# Approximate values from a learned model for possibly hypothetical materials

Na2KAsBr6 [R3] / ML-r2SCAN+rVV10 shifted to the HSE06 gap / ideal PCE at 0.5 μm absorber thickness (direct transitions only) 0.2 %
Mg-Ta-Sn compound MgTaSn [#129] / ML-r²SCAN / reflectivity for light of wavelength 450 nm 49.3 %